Machine-learning estimates, not calculations

1. Fd-3m LuRh2(100) on P4/mmm FeNi(100): ML-r²SCAN+rVV10 work of separation (WoS) 3.99 J m-2
2. Cmcm SrSn(001) on I4/mmm Hf3Te2(001): ML-r²SCAN+rVV10 work of separation (WoS) 0.45 J m-2
3. film of tetragonal V$_{5}$Si$_{3}$(100) on L10 NbIr(100): ML-r²SCAN+rVV10 work of separation (WoS) 5.38 J m-2
4. film of hexagonal Nb$_{2}$AlC(0001) on orthorhombic TlI(010): ML-r²SCAN+rVV10 (remark: this method failed a lab check: work of separation) work of separation (WoS) 1.29 J m-2
5. Os(0001) on MoB2(10−14) (rhombohedral MoB2 structure): ML-r²SCAN+rVV10 (remark: this method has passed no lab check, and failed one on pairs that react) interfacial cleavage energy 4.42 J m-2
6. film of cubic CoAl$_{2}$O$_{4}$(100) on orthorhombic BaMgF$_{4}$(010): ML-r²SCAN+rVV10 work of separation (WoS) 1 J m-2
7. film of cubic Gd$_{2}$O$_{3}$(110) on SiC(110) [F$\bar{4}$3m]: ML-r²SCAN+rVV10 work of separation (WoS) 2.1 J m-2
8. film of hexagonal ScB$_{2}$(10$\bar{1}$1) on orthorhombic Sc$_{2}$S$_{3}$(001): ML-r²SCAN+rVV10 (remark: this method failed a lab check: work of separation) work of separation (WoS) 1.36 J m-2
9. film of orthorhombic Cu$_{3}$Sn(100) on cubic Ge(111): ML-r²SCAN+rVV10 (remark: this method failed a lab check: work of separation) work of separation (WoS) 1.7 J m-2
10. P42/mnm V8N(100) on P4/nmm PaAs2(001): ML-r²SCAN+rVV10 work of separation (WoS) 3.61 J m-2
11. film of cubic CdS(100) on PbFCl-type NdOCl(001): ML-r²SCAN+rVV10 work of separation (WoS) 0.51 J m-2
12. Pm-3n V3Si(100) on C2/c BiVO4(110): ML-r²SCAN+rVV10 (remark: this method failed a lab check: work of separation) work of separation (WoS) 2.75 J m-2
13. Sr(111)/rock salt-type HfC(110) stack: ML-r²SCAN+rVV10 (remark: this method has passed no lab check, and failed one on pairs that react) interfacial cleavage energy 2.72 J m-2
14. film of orthorhombic Mo$_{2}$C(010) on cubic Rb$_{2}$S(111): ML-r²SCAN+rVV10 (remark: this method failed a lab check: work of separation) work of separation (WoS) 0.92 J m-2
15. film of rhombohedral Ga$_{2}$O$_{3}$(0001) on rhombohedral ZnPdF$_{6}$(0001): ML-r²SCAN+rVV10 work of separation (WoS) 1.77 J m-2
16. film of orthorhombic InI(111) on tetragonal CdSiAs$_{2}$(110): ML-r²SCAN+rVV10 work of separation (WoS) 0.51 J m-2
17. film of tetragonal V$_{3}$B$_{2}$(100) on cubic Cu$_{3}$Au(100): ML-r²SCAN+rVV10 work of separation (WoS) 4.53 J m-2
18. Mg(0001) on BaO(001) (rock salt structure): ML-r²SCAN+rVV10 (remark: this method failed a lab check: a work of adhesion's change between two substrates) interfacial cleavage energy 0.63 J m-2
19. film of β-Mo$_{2}$N(100) on marcasite-type OsSb$_{2}$(010): ML-r²SCAN+rVV10 (remark: this method failed a lab check: work of separation) work of separation (WoS) 2.06 J m-2
20. film of D03 Fe$_{3}$Al(111) on orthorhombic ScSi(010): ML-r²SCAN+rVV10 work of separation (WoS) 2.98 J m-2
21. film of orthorhombic NiGe(101) on orthorhombic VB(010): ML-r²SCAN+rVV10 work of separation (WoS) 4.37 J m-2
22. Ti(0001)/rhombohedral perovskite-type LaAlO$_{3}$(10$\bar{1}$0) stack: ML-r²SCAN+rVV10 (remark: this method failed a lab check: a work of adhesion's change between two substrates) interfacial cleavage energy 2.23 J m-2
23. film of cubic ScAl$_{3}$(110) on cubic Ca(110): ML-r²SCAN+rVV10 work of separation (WoS) 1.75 J m-2
24. film of rhombohedral Bi$_{4}$Se$_{3}$(0001) on rhombohedral SnSb$_{2}$Te$_{4}$(0001): ML-r²SCAN+rVV10 (remark: this method failed a lab check: work of separation) work of separation (WoS) 0.41 J m-2